# Neural-network predictions for possibly hypothetical materials

Crystal & Symmetry & Functional & Lightness (L*) \\
\hline
Mg2Cu2Si2IrPd & P23, #195 & ML-DFT-r2SCAN & 76.1 \\
Al4RuPd3 & P4/mmm & ML-DFT-r2SCAN & 76.0 \\